formula & method & remark & electron barrier [eV] \\
\hline
amorphous YO₁.₂₉N₀.₁₄/InGaSb₂ stack & ML-r²SCAN with hybrid band edges & a learned potential made the glass; this method failed a lab check & 2.45 \\
amorphous Mg₀.₇Ta₀.₃O₁.₄₅/4H-SiC stack & ML-r²SCAN with hybrid band edges & a learned potential made the glass; this method failed a lab check & 0.51 \\
amorphous P₀.₇La₀.₃O₂.₂/Si stack & ML-r²SCAN with hybrid band edges & a learned potential made the glass; this method failed a lab check & 3.65 \\
amorphous Hf₀.₉Si₀.₁O₂/GaN stack & ML-r²SCAN with hybrid band edges & a learned potential made the glass; this method failed a lab check & 2.10 \\
amorphous LaO₀.₉₁N₀.₃₉/3C-SiC stack & ML-r²SCAN with hybrid band edges & a learned potential made the glass; this method failed a lab check & 1.21 \\
amorphous Al₂Zn₂O₅/InSb stack & ML-r²SCAN with hybrid band edges & a learned potential made the glass; this method failed a lab check & 2.08 \\
amorphous Zr₀.₆Ge₀.₄O₁.₆/4H-SiC stack & ML-r²SCAN with hybrid band edges & a learned potential made the glass; this method failed a lab check & 0.49 \\
amorphous Zr₀.₈Sm₀.₂O₁.₃₈P₀.₃₅/4H-SiC stack & ML-r²SCAN with hybrid band edges & a learned potential made the glass; this method failed a lab check; 4f levels left out & -0.02 \\
amorphous Si₀.₇Ta₀.₃O₂.₁₅/MoS₂ monolayer stack & ML-r²SCAN with hybrid band edges & a learned potential made the glass; this method failed a lab check & 1.85 \\
amorphous Si₀.₈Mg₀.₂O₁.₈/3C-SiC stack & ML-r²SCAN with hybrid band edges & a learned potential made the glass; this method failed a lab check & 3.55 \\
amorphous Ba₀.₇Ga₀.₃O₁.₁₅/4H-SiC stack & ML-r²SCAN with hybrid band edges & a learned potential made the glass; this method failed a lab check & -0.03 \\
amorphous Hf₀.₉P₀.₁O₂.₀₅/MoTe₂ monolayer stack & ML-r²SCAN with hybrid band edges & a learned potential made the glass; this method failed a lab check & 1.77 \\
amorphous Ti₀.₆Ca₀.₄O₁.₆/GaN stack & ML-r²SCAN with hybrid band edges & a learned potential made the glass; this method failed a lab check & 1.20 \\
amorphous Si2Tb2O7 on 4H-SiC & ML-r²SCAN with hybrid band edges & a learned potential made the glass; this method failed a lab check; 4f levels left out & 1.59 \\
amorphous HfO₂/WSe₂ monolayer stack & ML-r²SCAN with hybrid band edges & a learned potential made the glass; this method failed a lab check & 1.53 \\
amorphous ZnSiO₃/WSe₂ monolayer stack & ML-r²SCAN with hybrid band edges & a learned potential made the glass; this method failed a lab check & 0.84 \\